# Approximate values from a learned model (not simulated directly)

We ran ML-r2SCAN meta-GGA on MnSn(BO₃)₂ (space group R-3) and found that its CBM effective mass is 0.59 mₑ.
We ran ML-r2SCAN+rVV10 on Tl₂TcBr₂Cl₄ (space group R3m) and found that its CBM effective mass is 2.40 mₑ.
We ran ML-r2SCAN meta-GGA on LiBiTeO (space group Pm) and found that its CBM effective mass is 0.246 mₑ.
When Sr2H8C5IBr5 (space group P-1) is calculated with ML-r2SCAN+rVV10, the CBM effective mass is 1.71 mₑ.
We ran ML-r2SCAN+U on CoU₂SnO₈ (space group Cmmm) and found that its CBM effective mass is 8.6 mₑ.
When Pb₂Bi₂Te₄S (space group P-3m1) is calculated with ML-r2SCAN+rVV10, the CBM effective mass is 0.186 mₑ.
We ran ML-r2SCAN+rVV10 on C₁₂H₁₄N₆Ni (space group P-1) and found that its CBM effective mass is 5.4 mₑ.
When Fr₂Pb₃Br₄Cl₄ (space group C2/m) is calculated with ML-r2SCAN+rVV10, the CBM effective mass is 0.48 mₑ.
We ran ML-r2SCAN+rVV10 on Cs2Ag2TeS (space group Amm2) and found that its CBM effective mass is 0.44 mₑ.
When RbTiO(NO₃)₃ (space group P2₁) is calculated with ML-r2SCAN+rVV10, the CBM effective mass is 9.6 mₑ.
When VBiInCl₆ (space group P-31c) is calculated with ML-r2SCAN+rVV10, the CBM effective mass is 1.12 mₑ.
We ran ML-r2SCAN+rVV10 on NpTl₁₂Te₂O₁₂ (space group C2/m) and found that its CBM effective mass is 1.00 mₑ.
When FrSe₂AtO₈ (space group R-3c) is calculated with ML-r2SCAN meta-GGA, the CBM effective mass is 1.01 mₑ.
When LaSeSBr₂ (space group P1) is calculated with ML-r2SCAN+rVV10, the CBM effective mass is 3.8 mₑ.
We ran ML-r2SCAN meta-GGA on Ca₃La₄Y₃As₃O₁₈ (space group Pnma) and found that its CBM effective mass is 1.92 mₑ.
When TlNb₂PS₁₀ (space group Pc) is calculated with ML-r2SCAN+rVV10, the CBM effective mass is 2.8 mₑ.